Estimates, from a fitted model

# ML-estimated melting temperature [kelvin]; ML-estimated formation enthalpy [eV/atom]; ML-estimated bulk modulus [GPa]; ML-estimated total thermal conductivity [W/(m K)]
SiAg is 952 0.09 92 23.0
Rb$_{12}$Ge$_{4}$Se$_{13}$ is 967 -1.1 17.1 0.71
PtBr2 is 677 -0.32 18.6 3.78
Na5C4N3 is 776 -0.16 27.2 4.76
Rb$_{3}$InP$_{2}$ is 970 -0.50 20.1 1.09
Nd$_{3}$AlO$_{6}$ is 2321 -3.7 138 2.79
Ta$_{0.92}$Hf$_{0.08}$C$_{0.94}$ is 3944 -0.76 340 37.8
LiMn$_{2}$Ga$_{5}$Se$_{10}$ is 1196 -0.8 41.6 1.90
Ce$_{2}$Cu$_{3}$Ge$_{5}$ (Ibam, No. 72) is 1315 -0.54 91 7.3
Na$_{0.96}$K$_{0.04}$F (Fm$\bar{3}$m, No. 225) is 1196 -3.0 46.7 10.4
K3TbCl5.52Br0.48 is 972 -2.4 17.4 0.90
Ag2GeO3 is 1026 -1.0 79 1.15
DyS6Si6 is 1333 -0.77 52 2.05
NGa2 is 1148 -0.28 102 28.2
CaC$_{0.5}$N$_{0.21}$Ge$_{0.14}$ is 1481 -0.53 64 2.45
Sm$_{0.25}$Gd$_{0.75}$S$_{1.007}$O$_{0.015}$ (Fm$\bar{3}$m, No. 225) is 2429 -2.3 89 13.1
K$_{2}$Se$_{5}$ is 623 -0.63 16.7 0.90
AgMg$_{2}$InSe$_{4}$ is 1296 -0.9 48.4 1.38
Rb3ZnCl5 is 794 -2.1 14.4 0.80
Cs0.3Rb1.7TeBr6 is 951 -1.2 14.4 0.426
Na$_{8}$TiO$_{6}$ is 1259 -2.0 60 2.73
Ga$_{0.75}$Fe$_{0.25}$F$_{3}$ is 1018 -2.8 55 4.19
LuMg$_{1.8}$Ga$_{0.2}$ is 1043 -0.18 51 14.2
Sm$_{2}$MnS$_{4}$ is 1719 -2.0 72 1.67